{"formula": "Ba3MnRu2O9", "sg": "P63/mmc", "xc": "ML-r2SCAN", "elastic tensor component C33 [GPa]": 237}
{"formula": "monoclinic Sb3Al11", "sg": "C2", "xc": "ML-r2SCAN", "elastic tensor component C33 [GPa]": 114}
{"formula": "trigonal FeAl3Zr10H4", "sg": "P-3m1", "xc": "ML-r2SCAN", "elastic tensor component C33 [GPa]": 181}
{"formula": "orthorhombic PtCa2BaO5", "sg": "Immm", "xc": "ML-r2SCAN", "elastic tensor component C33 [GPa]": 250}
{"formula": "Ti5SiGa2", "sg": "P-4m2", "xc": "ML-r2SCAN", "elastic tensor component C33 [GPa]": 231}
{"formula": "monoclinic Ti12F22CaO14", "sg": "C2", "xc": "ML-r²SCAN+rVV10 and r²SCAN", "elastic tensor component C33 [GPa]": 161}
{"formula": "monoclinic C6H8Ge2F6N4", "sg": "C2/c", "xc": "ML-r²SCAN+rVV10", "elastic tensor component C33 [GPa]": 32}
{"formula": "Be4Al3", "sg": "I4/mmm", "xc": "ML-r2SCAN", "elastic tensor component C33 [GPa]": 188}
{"formula": "tetragonal ZnHf2Mg", "sg": "P4/mmm", "xc": "ML-r2SCAN", "elastic tensor component C33 [GPa]": 106}
{"formula": "MgZr2Sc2P3", "sg": "P4/nmm", "xc": "ML-r2SCAN", "elastic tensor component C33 [GPa]": 200}
{"formula": "Sc2IrAg8", "sg": "P4/mmm", "xc": "ML-r2SCAN", "elastic tensor component C33 [GPa]": 136}
{"formula": "orthorhombic AlZn2Ca2", "sg": "Immm", "xc": "ML-r2SCAN", "elastic tensor component C33 [GPa]": 74}
{"formula": "In4AsTeSe2", "sg": "P2/m", "xc": "ML-r²SCAN+rVV10", "elastic tensor component C33 [GPa]": 87}
{"formula": "monoclinic SnMnO4", "sg": "P2/c", "xc": "ML-r²SCAN+U", "elastic tensor component C33 [GPa]": 376}
{"formula": "orthorhombic FeCu2TbSr2O7", "sg": "Ima2", "xc": "ML-r²SCAN+U", "elastic tensor component C33 [GPa]": 252}
{"formula": "rhombohedral TiScN2", "sg": "R-3m", "xc": "ML-r2SCAN", "elastic tensor component C33 [GPa]": 512}